Predictions of a model fitted to DFT

| Crystal | Symmetry | Theory | Hole density of states mass [m_e] |
|---|---|---|---|
| Sr3NCl3 | P321 | ML-r2SCAN+rVV10 | 19.3 |